Neural-network predictions for possibly hypothetical materials (not calculations).

[ML-r2SCAN + SOC] RbAuF4 (space group P21/c): conduction spin splitting = 0.0 meV
[ML-DFT-r2SCAN] BaTi₂Zn₄ (space group I4/mmm): predicted band gap with spin-orbit coupling = 0.00 eV
[ML-r2SCAN+rVV10] hexagonal Nb₂GaC(0001) on a cubic BaTe(100) substrate: shortest distance across = 2.90 Å
[ML-DFT-r2SCAN] Ca₂B₃Ga₄ (space group Fmmm): reflectance (550 nm) = 55.6 %
[ML-DFT-r2SCAN] CaMgSb2Ga4 (space group R-3m): interband ε2 (1 eV) = 28.1
[ML-DFT-r2SCAN] Zr₄Au₃I (space group P6₃/mcm) (remark: probably metallic, and in good metals electrons carry most of the heat): minimum lattice thermal conductivity = 0.556 W/(m K)
[ML-DFT-r2SCAN] Ba₂Al₂O₅ (space group Ima2): gap slope with pressure = 19 meV/GPa
[ML-r2SCAN+rVV10] Cs3IBr2 (space group P-3m1): mean sound speed = 1.34 km/s
[ML-DFT-r2SCAN] CsPd6Zn4Fe2 (space group P4/mmm): density = 8.44 g/cm³
[ML-r2SCAN+rVV10] Ba₁₂Zn₃In₆P₄Ir₃ (space group P4mm): density = 6.03 g/cm³
[ML-DFT-r2SCAN] Zr₃Ir₂CuZnGa₂ (space group Amm2): reflectance (633 nm) = 56.0 %
[ML-DFT-r2SCAN] Ru₂VGa (space group Fm3̄m): density = 10.1 g/cm³